Output of a DFT surrogate for possibly hypothetical materials:

arsenic trifluoride in No. 205
functional: ML-HSE06+D3
estimated bandgap: 7.02 eV

Ba0.5Ca0.5TiO3/Ba0.5Sr0.5GeO3 heterojunction, strained to KTaO3 (001)
functional: an ML model of a dielectric-dependent hybrid + SOC
remark: this method failed a lab check
valence band lineup (Ba0.5Ca0.5TiO3 measured from Ba0.5Sr0.5GeO3): -0.10 eV

RhY6Te2(121) surface in No. 62
functional: ML-r²SCAN+rVV10
specific surface energy: 1.06 J m-2

face-centered cubic rhodium metal, dilute limit of Cr doping
functional: ML-DFT (r2SCAN)
enthalpy of solution from the pure element: -0.57 eV

Mo(110) on In2O3(0001) (corundum structure)
functional: ML-r²SCAN+rVV10 with HSE06 band edges
n-SBH: -0.71 eV

titanium dioxide in No. 141, Cl(O)
functional: ML-r²SCAN with HSE06 band edges
remark: further charges may be stable
transition level ε(+1/0) measured from the VBM: 3.69 eV

interface between Zr3Si2 and AlGaAs2(110)
functional: ML-r²SCAN with HSE06 band edges
remark: this method failed a lab check
n-SBH: 0.74 eV

Ta0.7Ho0.3O2.2 in contact with InP
functional: ML-r²SCAN with hybrid band edges
remark: a learned potential made the glass; this method failed a lab check; 4f levels left out
electron barrier height: 2.14 eV